# Values estimated by a neural network

Q: What does ML-r²SCAN give for PbTm2S4 [No. 62]?
A: The effective mass of electrons is 0.97 mₑ.

Q: What does ML-r2SCAN+rVV10 give for MgAcCuTeSe2 [No. 63]?
A: The effective mass of electrons is 0.59 mₑ.

Task: estimate the ML-r²SCAN result for RbBaGaF6 [No. 74].
Answer: effective mass of electrons 0.58 mₑ

Q: What does ML-r²SCAN give for La9In5S21 [R3]?
A: The effective mass of electrons is 2.37 mₑ.

Task: estimate the ML-r2SCAN+U result for Hf2TiO5 [No. 29].
Answer: effective mass of electrons 2.53 mₑ

Task: estimate the ML-r2SCAN+rVV10 result for CsPuP2S7 [No. 123].
Answer: effective mass of electrons 19.3 mₑ

Q: What does ML-r²SCAN give for SrCrTiO6 [No. 2]?
A: The effective mass of electrons is 10.4 mₑ.

Q: What does ML-HSE06 with spin-orbit coupling where it matters give for HgPbF6 [No. 148]?
A: The effective mass of electrons is 0.50 mₑ.

Q: What does ML-r2SCAN+rVV10 give for C7H7LaF2O8 [No. 2]?
A: The effective mass of electrons is 10.1 mₑ.

Task: estimate the ML-r²SCAN result for Sr6Y9O2S22 [P-1].
Answer: effective mass of electrons 8.8 mₑ

Q: What does ML-r²SCAN give for Ac2TiO5 [Pnma]?
A: The effective mass of electrons is 3.0 mₑ.

Q: What does ML-r²SCAN give for Pd(WS3)2 [P21/c]?
A: The effective mass of electrons is 1.06 mₑ.